We used a machine-learned model to estimate what the named method would give for every value below; these are not calculations or measurements. Some random noise has been added.

For a system consisting of a vacancy of S next to Cu on W's site in 2H-WS2 (P63/mmc), the ML-predicted HSE06 hybrid DFT E_bind for neutral defects (> 0 is attractive) is about 1.5 eV.
In this work, the binding energy of the complex (neutral pair from neutral constituents, energy cost of separating the pair) for Be on Si's site next to Bi on N's site in Si2N2O (Cmc21) at the ML-predicted HSE06 hybrid DFT level is 3.5 eV.
This section concerns Al$_\text{i}$-O$_\text{i}$ in HfZrO$_4$ (Pc, long-range-ordered alloy), whose binding energy of the complex (neutral defects, > 0 is attractive) in ML-predicted HSE06 hybrid DFT is about 4.7 eV.
Going by ML-predicted HSE06 hybrid DFT, the binding energy (positive if they attract) (between neutral defects) for interstitial Mo next to interstitial Zr in anatase TiO2 (I41/amd) should be 0.3 eV.
Within the ML-predicted HSE06 hybrid DFT approximation, the binding energy (neutral defects, > 0 is attractive) for the Wᵢ-Ca_Cd associate in zinc-blende cadmium(II) telluride (#216) takes the value about 0.6 eV.
The ML-predicted HSE06 hybrid DFT prediction for the binding energy (energy cost of separating the pair) for neutral pair from neutral constituents of an O_i-Ge_Ti pair in tetragonal SrTiO3 (#140) is about 0.05 eV.
The predicted binding energy (positive if they attract) (between neutral defects) for a defect pair of Pd incorporated on the Hf sublattice and an O vacancy in hafnon (HfSiO₄), using ML-predicted HSE06 hybrid DFT, is 5.1 eV.
With ML-predicted HSE06 hybrid DFT, the complex binding energy for neutral defects (energy released on pairing) for the vacancy–zinc complex (Va_Mo–Zn_i) in 2H-molybdenum disulfide is 3.63 eV.
Note on the indium–sodium complex (In(Sc)–Na(i)) in cubic Sc2O3: association energy for neutral pair from neutral constituents (isolated defects minus complex) with ML-predicted HSE06 hybrid DFT is 0.87 eV.
Property: binding energy E_b (positive = bound) for neutral defects; system: a bismuth substitutional on sulfur neighboring the vanadium interstitial in molybdenite (MoS2) (P63/mmc); ML-predicted HSE06 hybrid DFT value: 1.14 eV.
The ML-predicted HSE06 hybrid DFT value of the E_b (neutral defects, positive if bound) for Bi substituting for Ti adjacent to a missing O atom in anatase TiO2 is 1.8 eV.
Note on the Sb_{C}-Mo_{i} complex in 3C-SiC: binding energy (positive if they attract) (between neutral defects) with ML-predicted HSE06 hybrid DFT is 0.1 eV.
For reference, the ML-predicted HSE06 hybrid DFT binding energy (positive if they attract) (between neutral defects) for the (Coᵢ + H_{N}) complex in h-boron nitride (P6₃/mmc) is about 5.61 eV.
The ML-predicted HSE06 hybrid DFT prediction for the binding energy (positive if they attract) (between neutral defects) of the N-P pair (NC–PC) in 4H-silicon carbide (No. 186) is 1.6 eV.
The short answer is that the ML-predicted HSE06 hybrid DFT binding energy for neutral pair from neutral constituents (energy released on pairing) for the vacancy-Re pair (v_{B}–Re_{B}) in zinc-blende BN is about 3.51 eV.
